In₀.₅₆₂₅Al₀.₄₃₇₅As₀.₉₃₇₅Sb₀.₀₆₂₅/GaSb₀.₄₃₇₅As₀.₅₆₂₅ heterojunction grown on InAs(001) / ML-HSE06+SOC (remark: this method failed a lab check) / valence band offset E_v(In₀.₅₆₂₅Al₀.₄₃₇₅As₀.₉₃₇₅Sb₀.₀₆₂₅) − E_v(GaAs₀.₅₆₂₅Sb₀.₄₃₇₅): -0.50 eV
Ga₀.₈₇₅In₀.₁₂₅Sb/In₀.₃₁₂₅Al₀.₃₇₅Ga₀.₃₁₂₅Sb heterojunction grown on In₀.₁₂₅Al₀.₈₇₅Sb(001) / ML-HSE06+SOC (remark: this method failed a lab check) / valence band offset E_v(In₀.₁₂₅Ga₀.₈₇₅Sb) − E_v(In₀.₃₁₂₅Al₀.₃₇₅Ga₀.₃₁₂₅Sb): 0.16 eV
CdTe₀.₈₇₅Se₀.₁₂₅/Mg₀.₄₃₇₅Hg₀.₅₆₂₅Te heterojunction grown on CdTe(110) / ML-HSE06+SOC (remark: this method failed a lab check) / valence band offset E_v(CdSe₀.₁₂₅Te₀.₈₇₅) − E_v(Hg₀.₅₆₂₅Mg₀.₄₃₇₅Te): -0.05 eV
MgTe/InSb heterojunction grown on CdTe(110) / ML-HSE06+SOC (remark: this method failed a lab check) / valence band offset E_v(MgTe) − E_v(InSb): -1.50 eV
Al₀.₅Ga₀.₅As₀.₃₁₂₅P₀.₆₈₇₅/Al₀.₄₃₇₅In₀.₅₆₂₅P heterojunction grown on GaAs(001) / ML-HSE06+SOC (remark: this method failed a lab check) / valence band offset E_v(Al₀.₅Ga₀.₅As₀.₃₁₂₅P₀.₆₈₇₅) − E_v(In₀.₅₆₂₅Al₀.₄₃₇₅P): 0.23 eV
CdSe/Cd₀.₉₃₇₅Hg₀.₀₆₂₅Se heterojunction grown on CdTe(001) / ML-HSE06+SOC (remark: this method failed a lab check) / valence band offset E_v(CdSe) − E_v(Hg₀.₀₆₂₅Cd₀.₉₃₇₅Se): -0.03 eV
MgTe₀.₉₃₇₅Se₀.₀₆₂₅/Mg₀.₈₇₅Cd₀.₁₂₅Te heterojunction grown on CdTe(001) / ML-HSE06+SOC (remark: this method failed a lab check) / valence band offset E_v(MgSe₀.₀₆₂₅Te₀.₉₃₇₅) − E_v(Cd₀.₁₂₅Mg₀.₈₇₅Te): -0.08 eV
In0.6875Al0.3125As/AlSb on InAs(001) / ML-HSE06+SOC (remark: this method failed a lab check) / valence band offset E_v(In₀.₆₈₇₅Al₀.₃₁₂₅As) − E_v(AlSb): -0.31 eV
Ga₀.₅₆₂₅In₀.₄₃₇₅As/Al₀.₆₂₅In₀.₃₇₅As heterojunction grown on InAs(110) / ML-HSE06+SOC (remark: this method failed a lab check) / valence band offset E_v(In₀.₄₃₇₅Ga₀.₅₆₂₅As) − E_v(In₀.₃₇₅Al₀.₆₂₅As): 0.27 eV
In₀.₃₇₅Al₀.₃₇₅Ga₀.₂₅As₀.₆₈₇₅P₀.₃₁₂₅/GaSb₀.₄₃₇₅As₀.₅₆₂₅ heterojunction grown on In₀.₅₆₂₅Ga₀.₄₃₇₅As(001) / ML-HSE06+SOC (remark: this method failed a lab check) / valence band offset E_v(In₀.₃₇₅Al₀.₃₇₅Ga₀.₂₅As₀.₆₈₇₅P₀.₃₁₂₅) − E_v(GaAs₀.₅₆₂₅Sb₀.₄₃₇₅): -0.57 eV
In0.25Ga0.75As/Al0.8125Ga0.1875As on InP(001) / ML-HSE06+SOC (remark: this method failed a lab check) / valence band offset E_v(In₀.₂₅Ga₀.₇₅As) − E_v(Al₀.₈₁₂₅Ga₀.₁₈₇₅As): 0.38 eV
InAs/InAs₀.₃₁₂₅P₀.₄₃₇₅Sb₀.₂₅ heterojunction grown on GaAs(001) / ML-HSE06+SOC (remark: this method failed a lab check) / valence band offset E_v(InAs) − E_v(InAs₀.₃₁₂₅P₀.₄₃₇₅Sb₀.₂₅): -0.17 eV
InP₀.₆₂₅As₀.₃₇₅/Ga₀.₉₃₇₅In₀.₀₆₂₅Sb heterojunction grown on GaSb(001) / ML-HSE06+SOC (remark: this method failed a lab check) / valence band offset E_v(InAs₀.₃₇₅P₀.₆₂₅) − E_v(In₀.₀₆₂₅Ga₀.₉₃₇₅Sb): -0.72 eV
AlAs0.125Sb0.875/In0.9375Al0.0625As0.1875P0.8125 on Hg0.375Cd0.625S(001) / ML-HSE06+SOC (remark: this method failed a lab check) / valence band offset E_v(AlAs₀.₁₂₅Sb₀.₈₇₅) − E_v(In₀.₉₃₇₅Al₀.₀₆₂₅As₀.₁₈₇₅P₀.₈₁₂₅): 0.74 eV
GaP₀.₅As₀.₅/Al₀.₅Ga₀.₅As₀.₇₅P₀.₂₅ heterojunction grown on GaAs(001) / ML-HSE06+SOC (remark: this method failed a lab check) / valence band offset E_v(GaAs₀.₅P₀.₅) − E_v(Al₀.₅Ga₀.₅As₀.₇₅P₀.₂₅): 0.22 eV
In₀.₅Al₀.₅As₀.₅₆₂₅Sb₀.₄₃₇₅/CdS₀.₂₅Se₀.₆₂₅Te₀.₁₂₅ heterojunction grown on GaSb(001) / ML-HSE06+SOC (remark: this method failed a lab check) / valence band offset E_v(In₀.₅Al₀.₅As₀.₅₆₂₅Sb₀.₄₃₇₅) − E_v(CdS₀.₂₅Se₀.₆₂₅Te₀.₁₂₅): 0.85 eV